Values estimated by a neural network for materials that may not exist (not calculations).

ML-DFT (r2SCAN) run on C2Si in Pnma finished: shear modulus = 131 GPa
ML-r2SCAN+rVV10 run on Cs6Ba2Cd4Te9 in I4/mmm finished: shear modulus = 9.9 GPa
ML-DFT (r2SCAN) run on In2Ta3Cl9 in C2/m finished: shear modulus = 6.5 GPa
ML-DFT (r2SCAN) run on CaAl3 in P63/mmc finished: shear modulus = 33.5 GPa
ML-r2SCAN+rVV10 run on Sr3CrS5 in P63/mcm finished: shear modulus = 32.6 GPa
ML-r2SCAN+D4 run on CrSe3 in P21/c finished: shear modulus = 16.6 GPa
ML-DFT (r2SCAN) run on Sc2CuAg3 in P4mm finished: shear modulus = 41.7 GPa
ML-r2SCAN+U run on AuFe2O4 in P4332 finished: shear modulus = 37.3 GPa